Estimates for ideal, clean interfaces

{"formula": "cubic gold(110)/cubic dysprosium dihydride (110) interface", "xc": "surrogate r²SCAN+rVV10", "interface separation energy [J/m2]": 2.57}
{"formula": "cubic CoGa(111)/cubic LaNi2(110) interface", "xc": "surrogate r²SCAN+rVV10", "interface separation energy [J/m2]": 3.77}
{"formula": "P21/c LaVO4(010) on P-4m2 InGaP2(112) [zincblende (110)]", "xc": "surrogate r²SCAN+rVV10", "interface separation energy [J/m2]": 0.84}
{"formula": "I4/mmm TiGa3(112) on Pbam Ru5Si3(010)", "xc": "surrogate r²SCAN+rVV10", "interface separation energy [J/m2]": 3.65}
{"formula": "hexagonal molybdenum phosphide (10-10)/cubic aluminum(100) interface", "xc": "surrogate r²SCAN+rVV10", "interface separation energy [J/m2]": 2.12}
{"formula": "Fm-3m Ni(110) on P63mc ZnO(10-10)", "xc": "surrogate r²SCAN+rVV10", "remark": "this method failed a lab check: work of separation", "interface separation energy [J/m2]": 1.88}
{"formula": "rhombohedral LiPb(11-20)/tetragonal iridium oxide (100) interface", "xc": "surrogate r²SCAN+rVV10", "interface separation energy [J/m2]": 2.56}
{"formula": "orthorhombic Ru5Si3(100)/hexagonal tantalum disilicide (0001) interface", "xc": "surrogate r²SCAN+rVV10", "interface separation energy [J/m2]": 4.92}
{"formula": "tetragonal MnIr(112)/tetragonal SmSF(001) interface", "xc": "surrogate r²SCAN+rVV10", "remark": "this method failed a lab check: work of separation", "interface separation energy [J/m2]": 1.76}
{"formula": "cubic iron(110)/orthorhombic copper germanide (100) interface", "xc": "surrogate r²SCAN+rVV10", "interface separation energy [J/m2]": 3.76}
{"formula": "Cmcm NiB(111) on P63mc ZnS(10-10)", "xc": "surrogate r²SCAN+rVV10", "remark": "this method failed a lab check: work of separation", "interface separation energy [J/m2]": 1.09}
{"formula": "tetragonal titanium aluminide (001)/tetragonal copper dialuminide (211) interface", "xc": "surrogate r²SCAN+rVV10", "interface separation energy [J/m2]": 4.21}